A fitted model's guesses

[ML-HSE06 with spin–orbit coupling] junction between Al0.3125Ga0.6875As0.0625P0.9375 and In0.0625Ga0.9375P grown on Al0.375Ga0.625P(001) (remark: this method failed a lab check): electron barrier from the first layer into the second = 0.2 eV